Q: What does ML-r2SCAN meta-GGA give for monoclinic TaNb₃HgCl₃O₁₄ (C2/m, monoclinic)?
A: The density of states at the Fermi level is 0.132 per eV per atom.